1. As40Se44S16 glass: ML-r2SCAN+rVV10 (remark: a learned potential made the glass) energy of formation from the elements -0.03 eV per atom
2. 97HfO2·2TiO2·1Ta2O5 glass: ML-r2SCAN+rVV10 (remark: a learned potential made the glass) energy of formation from the elements -3.71 eV per atom
3. 41.2Al2O3·47.3SiO2·11.5Ta2O5 glass: ML-r2SCAN+rVV10 (remark: a learned potential made the glass) energy of formation from the elements -3.07 eV per atom
4. amorphous Zn54Se24Ga12Al10 oxide: ML-r2SCAN+rVV10 (remark: a learned potential made the glass) energy of formation from the elements -1.77 eV per atom
5. amorphous Si63Co37 oxynitride with 50% N: ML-r2SCAN+rVV10 (remark: a learned potential made the glass) energy of formation from the elements -1.64 eV per atom
6. amorphous Zn74Mg17Al9 oxide: ML-r2SCAN+rVV10 (remark: a learned potential made the glass) energy of formation from the elements -1.93 eV per atom
7. 84.9SiO2·11.7Al2O3·3.4ZrO2 glass: ML-r2SCAN+rVV10 (remark: a learned potential made the glass) energy of formation from the elements -3.01 eV per atom
8. glassy Mn53Pb47: ML-r2SCAN+rVV10 (remark: a learned potential made the glass) energy of formation from the elements 0.21 eV per atom
9. amorphous Hf39Al23Nb22Zr16 oxide: ML-r2SCAN+rVV10 (remark: a learned potential made the glass) energy of formation from the elements -3.39 eV per atom
10. Zn13Sb20Te67 glass: ML-r2SCAN+rVV10 (remark: a learned potential made the glass) energy of formation from the elements -0.06 eV per atom
11. glassy Mo53Pb40Hf7: ML-r²SCAN (remark: a learned potential made the glass) energy of formation from the elements 0.35 eV per atom
12. amorphous Si46Fe54 at 2.826 g/cm³: ML-r2SCAN+rVV10 (remark: a learned potential made the glass) energy of formation from the elements 0.17 eV per atom
13. 66.7ZrO2·30.8SiO2·2.6Al2O3 glass: ML-r2SCAN+rVV10 (remark: a learned potential made the glass) energy of formation from the elements -3.41 eV per atom
14. amorphous Ga38Sb20Te33Se9: ML-r2SCAN+rVV10 (remark: a learned potential made the glass) energy of formation from the elements -0.23 eV per atom
15. Ge36As23Sb6S35 glass: ML-r2SCAN+rVV10 (remark: a learned potential made the glass) energy of formation from the elements -0.07 eV per atom
16. amorphous Ta51Pb49 oxide: ML-r2SCAN+rVV10 (remark: a learned potential made the glass) energy of formation from the elements -2.44 eV per atom
17. amorphous B77Si18Zr5 oxide: ML-r2SCAN+rVV10 (remark: a learned potential made the glass) energy of formation from the elements -2.68 eV per atom
18. amorphous Si73Ta14B10Ti3 oxide: ML-r2SCAN+rVV10 (remark: a learned potential made the glass) energy of formation from the elements -2.95 eV per atom
19. B51Se49 glass: ML-r2SCAN+rVV10 (remark: a learned potential made the glass) energy of formation from the elements -0.27 eV per atom
20. Mo64N8H28 glass (ρ = 2.060 g/cm³): ML-r2SCAN+rVV10 (remark: a learned potential made the glass) energy of formation from the elements 0.17 eV per atom
21. B10C90 glass (ρ = 2.781 g/cm³): ML-r2SCAN+rVV10 (remark: a learned potential made the glass) energy of formation from the elements 0.57 eV per atom
22. amorphous Ga44Ge25Sn23Mg8 oxide: ML-r2SCAN+rVV10 (remark: a learned potential made the glass) energy of formation from the elements -1.91 eV per atom
23. amorphous W69B16Co15: ML-r²SCAN (remark: a learned potential made the glass) energy of formation from the elements 0.22 eV per atom
24. amorphous Hf10S76Te14: ML-r2SCAN+rVV10 (remark: a learned potential made the glass) energy of formation from the elements -0.21 eV per atom
25. Al20Sb66Se14 glass: ML-r2SCAN+rVV10 (remark: a learned potential made the glass) energy of formation from the elements -0.16 eV per atom
26. glassy Co64Ta27Mo9: ML-r²SCAN (remark: a learned potential made the glass) energy of formation from the elements 0.08 eV per atom
27. 53.4HfO2·41.9ZrO2·4.7La2O3 glass: ML-r2SCAN+rVV10 (remark: a learned potential made the glass) energy of formation from the elements -3.72 eV per atom
28. 42TiO2·32GeO2·26ZrO2 glass: ML-r2SCAN+rVV10 (remark: a learned potential made the glass) energy of formation from the elements -2.88 eV per atom
29. amorphous La62Zr27Sc11 oxide: ML-r2SCAN+rVV10 (remark: a learned potential made the glass) energy of formation from the elements -3.73 eV per atom
30. La20Zr11C69 glass (ρ = 2.945 g/cm³): ML-r2SCAN+rVV10 (remark: a learned potential made the glass) energy of formation from the elements 0.02 eV per atom
31. amorphous Al43Ti35Nb11Ta11 oxide: ML-r2SCAN+rVV10 (remark: a learned potential made the glass) energy of formation from the elements -3.18 eV per atom
32. amorphous Al72Ge19Sn9 oxide: ML-r2SCAN+rVV10 (remark: a learned potential made the glass) energy of formation from the elements -2.73 eV per atom